formula	symmetry	method	m$_{e}$* [m_e]
SGe2P6	Cmc21	ML-r²SCAN	0.52
Ba$_{2}$Ti$_{3}$O$_{8}$	C2/c, no. 15	ML-r2SCAN+U	4.9
K$_{4}$Ce$_{3}$PuS$_{8}$	R$\bar{3}$m, no. 166	ML-r2SCAN+rVV10	19.5
Ba$_{3}$MgTi$_{2}$O$_{8}$	P$\bar{3}$m1, no. 164	ML-r²SCAN	2.64
Dy$_{4}$N$_{2}$Te$_{3}$	P2$_{1}$/c, no. 14	ML-r2SCAN+rVV10	1.75
C$_{13}$H$_{9}$ClN$_{4}$OS	P$\bar{1}$, no. 2	ML-r2SCAN+rVV10	6.8
Re4ClO12F3	Pnma	ML-r2SCAN+rVV10	6.7
Cs$_{3}$AlF$_{6}$	R$\bar{3}$, no. 148	ML-r²SCAN	0.45
LiAlP$_{2}$S$_{6}$	C2/c, no. 15	ML-r2SCAN+rVV10	0.88
Ce2O(PO4)	Pnma	ML-r2SCAN+U	16.0
TlPbRhF6	P312	ML-r²SCAN	3.2
C$_{10}$H$_{10}$ClCrNO$_{3}$	P$\bar{1}$, no. 2	ML-r2SCAN+rVV10	12.1
RbCoVCl$_{6}$	C2, no. 5	ML-r2SCAN+U+rVV10	14.7
AlCl2F2	P2/c, #13	ML-r2SCAN+U+rVV10	2.74
Al$_{3}$TiN$_{4}$	Pmn2$_{1}$, no. 31	ML-r²SCAN	3.1
C$_{8}$H$_{9}$BrO$_{2}$	Pnma, no. 62	ML-r2SCAN+rVV10	5.3
Y$_{2}$AgAuO$_{4}$	Pm, no. 6	ML-r²SCAN	0.75
UNBr	P4/nmm, no. 129	ML-r²SCAN	2.57
K$_{2}$Cu$_{3}$O$_{4}$	Ibam, no. 72	ML-r²SCAN	5.3
Al$_{9}$H$_{8}$N$_{2}$O$_{6}$	P$\bar{1}$, no. 2	ML-r2SCAN+rVV10	1.15
Lu$_{4}$BiTa$_{11}$O$_{36}$	P$\bar{1}$, no. 2	ML-r²SCAN	1.33
V$_{9}$S$_{8}$	P1, no. 1	ML-r²SCAN	6.3
As$_{2}$H$_{10}$AlN	P2$_{1}$/c, no. 14	ML-r2SCAN+rVV10	0.95
Na$_{3}$AsSe$_{2}$S$_{2}$	I$\bar{4}$3m, no. 217	ML-r²SCAN	0.60